ML estimates for materials that may not exist.

We ran ML-r2SCAN with hybrid band edges on the GaN/a-Ca0.6Al0.4O1.2 interface (remark: a learned potential made the glass; this method failed a lab check) and found that its electron barrier height is 1.71 eV.
When the Si/a-HfO1.22N0.52 interface is calculated with ML-r2SCAN with hybrid band edges (remark: a learned potential made the glass; this method failed a lab check), the electron barrier height is 1.00 eV.
We ran ML-r2SCAN with hybrid band edges on the GaN/a-Sn0.8La0.2O1.9 interface (remark: a learned potential made the glass; this method failed a lab check) and found that its electron barrier height is -0.73 eV.
We ran ML-r2SCAN with hybrid band edges on the SiGe3/a-Ta0.8Zr0.2O2.4 interface (remark: a learned potential made the glass; this method failed a lab check) and found that its electron barrier height is 1.31 eV.
When the GaN/a-Ta0.7Ge0.3O2.35 interface is calculated with ML-r2SCAN with hybrid band edges (remark: a learned potential made the glass; this method failed a lab check), the electron barrier height is 1.46 eV.
When amorphous In0.6Si0.4O1.46N0.16 on GaN is calculated with ML-r2SCAN with hybrid band edges (remark: a learned potential made the glass; this method failed a lab check), the electron barrier height is -0.22 eV.
When the Ga2AsSb/a-Ti0.8Hf0.2O2 interface is calculated with ML-r2SCAN with hybrid band edges (remark: a learned potential made the glass; this method failed a lab check), the electron barrier height is 1.17 eV.
When the Ge/a-Ga0.8Y0.2O1.5 interface is calculated with ML-r2SCAN with hybrid band edges (remark: a learned potential made the glass; this method failed a lab check), the electron barrier height is 0.84 eV.
We ran ML-r2SCAN with hybrid band edges on the GaN/a-Ga0.7La0.3O1.09N0.27 interface (remark: a learned potential made the glass; this method failed a lab check) and found that its electron barrier height is 0.81 eV.
When the Si/a-Si0.7Mg0.3O1.03N0.44 interface is calculated with ML-r2SCAN with hybrid band edges (remark: a learned potential made the glass; this method failed a lab check), the electron barrier height is 2.10 eV.
We ran ML-r2SCAN with hybrid band edges on amorphous Hf2Sm2O7 on monolayer MoS2 (remark: a learned potential made the glass; this method failed a lab check; 4f levels left out) and found that its electron barrier height is 3.16 eV.
We ran ML-r2SCAN with hybrid band edges on the GaN/a-Ga0.7Al0.3O1.5 interface (remark: a learned potential made the glass; this method failed a lab check) and found that its electron barrier height is 0.89 eV.
We ran ML-r2SCAN with hybrid band edges on amorphous BScO3 on Si (remark: a learned potential made the glass; this method failed a lab check) and found that its electron barrier height is 2.11 eV.
We ran ML-r2SCAN with hybrid band edges on the Si3Ge/a-Ta0.7Zr0.3O2.35 interface (remark: a learned potential made the glass; this method failed a lab check) and found that its electron barrier height is 0.94 eV.
When the Si/a-Ga0.6Al0.4O1.5 interface is calculated with ML-r2SCAN with hybrid band edges (remark: a learned potential made the glass; this method failed a lab check), the electron barrier height is 0.01 eV.
When amorphous TaYO4 on InGaAs2 is calculated with ML-r2SCAN with hybrid band edges (remark: a learned potential made the glass; this method failed a lab check), the electron barrier height is 2.52 eV.
We ran ML-r2SCAN with hybrid band edges on the 4H-SiC/a-HfSrO3 interface (remark: a learned potential made the glass; this method failed a lab check) and found that its electron barrier height is 0.21 eV.
We ran ML-r2SCAN with hybrid band edges on the GaN/a-Hf0.8Sc0.2O1.38N0.35 interface (remark: a learned potential made the glass; this method failed a lab check) and found that its electron barrier height is 1.30 eV.
We ran ML-r2SCAN with hybrid band edges on the GaN/a-Mg2Tb2O5 interface (remark: a learned potential made the glass; this method failed a lab check; 4f levels left out) and found that its electron barrier height is 1.14 eV.
We ran ML-r2SCAN with hybrid band edges on the GaN/a-Sm0.7Zn0.3O1.35 interface (remark: a learned potential made the glass; this method failed a lab check; 4f levels left out) and found that its electron barrier height is 0.79 eV.
When the GaN/a-Tm0.7Ta0.3O1.8 interface is calculated with ML-r2SCAN with hybrid band edges (remark: a learned potential made the glass; this method failed a lab check; 4f levels left out), the electron barrier height is 1.65 eV.
When the GaN/a-B0.8Al0.2Te1.5 interface is calculated with ML-r2SCAN with hybrid band edges (remark: a learned potential made the glass; this method failed a lab check), the electron barrier height is 1.40 eV.
When the GaN/a-La0.9Lu0.1O0.91N0.39 interface is calculated with ML-r2SCAN with hybrid band edges (remark: a learned potential made the glass; this method failed a lab check), the electron barrier height is 0.54 eV.
We ran ML-r2SCAN with hybrid band edges on the InGaAs2/a-Si0.6Hf0.4O2 interface (remark: a learned potential made the glass; this method failed a lab check) and found that its electron barrier height is 3.94 eV.
We ran ML-r2SCAN with hybrid band edges on the 1L-MoSe2/a-Lu2O3 interface (remark: a learned potential made the glass; this method failed a lab check) and found that its electron barrier height is 2.72 eV.
When the Si/a-LaTaO4 interface is calculated with ML-r2SCAN with hybrid band edges (remark: a learned potential made the glass; this method failed a lab check), the electron barrier height is 1.46 eV.
When the 1L-WSe2/a-Al0.8Sm0.2O1.09N0.27 interface is calculated with ML-r2SCAN with hybrid band edges (remark: a learned potential made the glass; this method failed a lab check; 4f levels left out), the electron barrier height is 1.73 eV.
When the InGaAs2/a-Zr0.6Mg0.4O1.6 interface is calculated with ML-r2SCAN with hybrid band edges (remark: a learned potential made the glass; this method failed a lab check), the electron barrier height is 2.64 eV.
We ran ML-r2SCAN with hybrid band edges on the GaN/a-Be0.6Ti0.4S1.4 interface (remark: a learned potential made the glass; this method failed a lab check) and found that its electron barrier height is 0.82 eV.
We ran ML-r2SCAN with hybrid band edges on the Ge/a-Ti0.8Al0.2O1.9 interface (remark: a learned potential made the glass; this method failed a lab check) and found that its electron barrier height is 1.25 eV.
We ran ML-r2SCAN with hybrid band edges on the GaSb/a-AlSmO3 interface (remark: a learned potential made the glass; this method failed a lab check; 4f levels left out) and found that its electron barrier height is 2.33 eV.
When the 1L-MoSe2/a-Nb2O5 interface is calculated with ML-r2SCAN with hybrid band edges (remark: a learned potential made the glass; this method failed a lab check), the electron barrier height is -0.14 eV.